A fitted model's guesses for possibly hypothetical materials.

According to ML-r²SCAN+rVV10, the NbSe3(001) [P21/m]/LaAlO3(01-12) [R-3c] interface, lattice match 3 (remark: this method failed a lab check) has a work of separation of 0.80 J/m².
According to ML-r2SCAN, a (010)-oriented orthorhombic ZrWRh surface (Imma, No. 74) has a surface energy of 2.59 J/m2.
At the ML-r2SCAN level, tetragonal PbClF (lead chloride fluoride) (P4/nmm, No. 129) shows a mean electron effective mass of 0.48 m_e.
At the ML-HSE06 level, orthorhombic CsYZnS3 (Cmcm, No. 63) shows an electronic permittivity of 4.33.
According to ML-r²SCAN+rVV10, BL YS2 (remark: this method failed a lab check) has a work of separation of 0.364 J/m².
According to ML-r²SCAN with HSE06 band edges, a Sc3Si5/Ge(001) Schottky contact (remark: this method failed a lab check) has an electron barrier of 0.19 eV.
According to ML-r²SCAN+rVV10 with HSE06 band edges, Ru(0001) on LiYF4(112) (scheelite structure) has an electron barrier of 4.23 eV.
According to ML-r2SCAN, orthorhombic GeO (germanous oxide) (P212121, No. 19) has an electronic permittivity of 6.70.
At the ML-r2SCAN level, Cr2ZnGe (P-4m2) shows a predicted band gap of 0.00 eV.
According to ML-r²SCAN+rVV10, Ge4H12Cl4O2Zr (Cc) has a hole mass of 5.2 m_e.
According to ML-r²SCAN+rVV10, Ba5PtAs2O (Cmc21) has a bulk modulus of 36.5 GPa.
According to ML-r2SCAN, an YB2/GaP(110) Schottky contact has an interface energy of 0.43 J/m².
According to ML-r²SCAN+rVV10 with HSE06 band edges, Se on the Os site (SeOs) in orthorhombic MgOsSe4 (Pna21, No. 33) (remark: further charges may be stable) has a transition level above valence band (+1/0) of 0.40 eV.
According to an ML model of a dielectric-dependent hybrid + SOC, a SrHfO3/BaxPb1−xSnO3 (x = 0.5) heterostructure, strained to BiSc0.25Lu0.75O3 (001) (remark: this method failed a lab check) has a hole barrier from the first layer into the second of -0.38 eV.
At the ML-r2SCAN level, a dilute Hf solute in Nb (Im-3m) shows a heat of solution from its element of 0.28 eV.
At the ML-HSE06 level, monoclinic Li2Dy4Cu4Se9 (C2/m, No. 12) (remark: 4f levels left out) shows a predicted band gap of 1.78 eV.
According to ML-r²SCAN+rVV10 with HSE06 band edges, ZrO2(001) [P42/nmc] covered by Ta2AlC(0001) [P63/mmc] (remark: this method failed a lab check) has an electron barrier of 0.90 eV.
At the ML-r²SCAN+rVV10 level, amorphous Ge28B14Se58 (remark: a learned potential made the glass) shows a Young's modulus of 22.4 GPa.
At the ML-r²SCAN+D3 level, amorphous Si40Te47Se13 (remark: a learned potential made the glass) shows a predicted gap without tail states of 1.52 eV.
According to ML-RPBE, a (107)-oriented tetragonal UPt7 surface (I4/mmm, No. 139) has an adsorption energy of H by RPBE of -0.29 eV.
According to ML-HSE06, trigonal NaSrYCl6 (P-31c, No. 163) has a predicted band gap of 6.62 eV.
At the ML-r²SCAN+U level, rhombohedral Li2MnSn3O8 (R-3m, No. 166) shows a hole mass of 10.9 m_e.
At the ML-r2SCAN level, ZrW3 on amorphous SiO2 (remark: a learned potential made the glass; this method failed a lab check) shows an effective work function of 3.86 eV.
According to ML-r²SCAN+rVV10 with HSE06 band edges, K2PtCl6(111) [Fm-3m] covered by Ti(10-10) [P63/mmc] (remark: this method failed a lab check) has an electron barrier of 0.35 eV.
According to ML-r²SCAN+rVV10, amorphous Ca40Si35Fe25 oxide (remark: a learned potential made the glass) has a Young's modulus of 73 GPa.
At the ML-r²SCAN with HSE06 band edges level, WGe2 on AlN(10-10) (remark: this method failed a lab check) shows an electron barrier of 2.38 eV.
According to ML-r2SCAN, a (111)-oriented cubic Al6CuB28Mo8 surface (Pm-3m, No. 221) has a work function of 4.90 eV.
At the ML-r²SCAN+rVV10 level, trigonal CaSb4Te7 (P-3m1, No. 164) shows a mean lattice thermal conductivity with one isotope of each element at 300 K by the Boltzmann equation in r2SCAN of 1.39 W/(m K).
At the ML-r²SCAN+rVV10 with HSE06 band edges level, the Rh(001)/PbO(001) (litharge type) interface shows an electron barrier of 0.85 eV.
At the ML-r2SCAN level, hexagonal Ac6MgSc2Bi6O23 (P63/mcm, No. 193) shows a bulk modulus of 109 GPa.
According to ML-r2SCAN, cubic LiP3 (Im-3, No. 204) has a bulk modulus of 39.7 GPa.
According to ML-r2SCAN, Ti6AlPt (Pm-3) has a predicted band gap of 0.00 eV.